Machine-learning estimates for real and hypothetical materials.

[ML-r²SCAN with hybrid band edges] amorphous V0.8Y0.2O2.3/AlGaAs2 interface (remark: a learned potential made the glass; this method failed a lab check): CBO (barrier for electrons) = 0.0 eV
[ML-r²SCAN with hybrid band edges] amorphous Ge0.1Si0.9O2/monolayer MoS2 interface (remark: a learned potential made the glass; this method failed a lab check): CBO (barrier for electrons) = 2.8 eV
[ML-r²SCAN with hybrid band edges] amorphous Hf0.7Ta0.3O2.15/monolayer MoTe2 interface (remark: a learned potential made the glass; this method failed a lab check): CBO (barrier for electrons) = 1.2 eV
[ML-r²SCAN with hybrid band edges] amorphous Tb0.8Ta0.2O1.7/Si interface (remark: a learned potential made the glass; this method failed a lab check; 4f levels left out): CBO (barrier for electrons) = 1.6 eV
[ML-r²SCAN with hybrid band edges] amorphous Nb0.9Ta0.1O2.5/Ge7Sn interface (remark: a learned potential made the glass; this method failed a lab check): CBO (barrier for electrons) = 1.4 eV
[ML-r²SCAN with hybrid band edges] amorphous Sc0.7Zr0.3O1.2N0.3 on Si (remark: a learned potential made the glass; this method failed a lab check): CBO (barrier for electrons) = 1.1 eV
[ML-r²SCAN with hybrid band edges] amorphous Si0.6Zn0.4O1.6/4H-SiC interface (remark: a learned potential made the glass; this method failed a lab check): CBO (barrier for electrons) = 1.0 eV
[ML-r²SCAN with hybrid band edges] amorphous Sc0.7Mg0.3O0.82N0.35/GaAs interface (remark: a learned potential made the glass; this method failed a lab check): CBO (barrier for electrons) = 1.5 eV
[ML-r²SCAN with hybrid band edges] amorphous In0.7La0.3O1.5/GaN interface (remark: a learned potential made the glass; this method failed a lab check): CBO (barrier for electrons) = -0.8 eV
[ML-r²SCAN with hybrid band edges] amorphous Mg0.5Ga0.5O1.71N0.19/monolayer WS2 interface (remark: a learned potential made the glass; this method failed a lab check): CBO (barrier for electrons) = 1.1 eV
[ML-r²SCAN with hybrid band edges] amorphous Sm0.7Zr0.3O1.65/monolayer MoSe2 interface (remark: a learned potential made the glass; this method failed a lab check; 4f levels left out): CBO (barrier for electrons) = 2.8 eV
[ML-r²SCAN with hybrid band edges] amorphous SiN1.04O0.44/monolayer MoTe2 interface (remark: a learned potential made the glass; this method failed a lab check): CBO (barrier for electrons) = 1.7 eV
[ML-r²SCAN with hybrid band edges] amorphous Si0.8Ga0.2O1.9/AlGaAs2 interface (remark: a learned potential made the glass; this method failed a lab check): CBO (barrier for electrons) = 1.8 eV
[ML-r²SCAN with hybrid band edges] amorphous Al0.8Ca0.2O1.02N0.25/monolayer MoTe2 interface (remark: a learned potential made the glass; this method failed a lab check): CBO (barrier for electrons) = 1.9 eV
[ML-r²SCAN with hybrid band edges] amorphous Be0.6Hf0.4O1.4/monolayer WS2 interface (remark: a learned potential made the glass; this method failed a lab check): CBO (barrier for electrons) = 2.5 eV
[ML-r²SCAN with hybrid band edges] amorphous Nb0.7Si0.3O2.35/Si interface (remark: a learned potential made the glass; this method failed a lab check): CBO (barrier for electrons) = 0.4 eV